| Crystal | Symmetry | Theory | Reflectance at 633 nm [%] |
|---|---|---|---|
| tetragonal CaGa₃Ag₆Hg₆ | P4/mmm, #123 | ML-r2SCAN | 75.8 |
| tetragonal Rh₃Ir₅ | P4/mmm, #123 | ML-r2SCAN | 78.5 |
| tetragonal SrAg₆Ga₂ | P4/mmm, #123 | ML-r2SCAN | 76.1 |
| monoclinic CrPtAu₂ | C2/m, #12 | ML-r2SCAN | 60.4 |
| monoclinic Sc₂FeGe₃ | Cm, #8 | ML-r2SCAN | 54.3 |
| tetragonal Pd₂ScMn₂ | P4/mbm, #127 | ML-r2SCAN | 52.9 |
| cubic NiPbSn | F4̄3m, #216 | ML-r2SCAN | 63.5 |
| hexagonal La₅Al₃Ga₂Ni₆Sn₆ | P6̄2m, #189 | ML-r2SCAN | 51.8 |
| monoclinic Zr₂MgSn₂ | C2/m, #12 | ML-r2SCAN | 49.9 |
| orthorhombic TiGa₁₆ | Cmcm, #63 | ML-r2SCAN | 78.2 |
| Al17Ga42Fe4Ni12 | C2/m | ML-r2SCAN | 60.7 |
| tetragonal Er₂Ni₂Cd | P4/mbm, #127 | ML-r2SCAN | 60.1 |